Surrogate-model predictions

Crystal; Space group; Case; Functional; Result
HfO4Zr; Pc, #7; tantalum–carbon complex (Ta_{Hf}–C_{i}), an ordered alloy; surrogate HSE06; pairing energy (Ta_{Hf}⁻¹ + C_{i}⁻² → (Ta_{Hf}-C_{i})⁻³, isolated defects minus complex) 0.82 eV
4H-SiC; P63mc; Sc on Si's site next to interstitial Fe; ML-HSE06; pairing energy (p-type limit, E_F = E_v, isolated defects minus complex) 1.07 eV
zinc-blende GaAs; F-43m; Re on Ga's site next to Zn on Ga's site; ML-estimated HSE06; pairing energy (Re_{Ga}⁺¹ + Zn_{Ga}⁻¹ → (Re_{Ga}-Zn_{Ga})⁰, isolated defects minus complex) 0.33 eV
wurtzite GaN; P63mc; Na on Ga's site next to Si on Ga's site; ML-estimated HSE06; pairing energy (Na_{Ga}⁰ + Si_{Ga}⁺¹ → (Na_{Ga}-Si_{Ga})⁺¹, isolated defects minus complex) 0.49 eV
rhombohedral LaAlO3; R-3c; Sc on Al's site next to Sc on Al's site; estimated HSE06; pairing energy (Sc_{Al}⁺¹ + Sc_{Al}⁺¹ → (Sc_{Al}-Sc_{Al})⁺², isolated defects minus complex) 0.19 eV
sapphire (Al2O3); -; antimony–scandium complex (SbAl–ScAl); estimated HSE06; pairing energy (Sb_{Al}⁺² + Sc_{Al}⁰ → (Sb_{Al}-Sc_{Al})⁺², isolated defects minus complex) 0.18 eV
Si-I; -; chlorine–manganese complex (Cl_{i}–Mn_{i}); ML-predicted HSE06; pairing energy (E_F = E_v + E_g/2, isolated defects minus complex) 0.6 eV
anatase TiO2; I41/amd; Mg on Ti's site next to interstitial Na; ML-estimated HSE06; pairing energy (Mg_{Ti}⁻² + Na_{i}⁺¹ → (Mg_{Ti}-Na_{i})⁻¹, isolated defects minus complex) 0.36 eV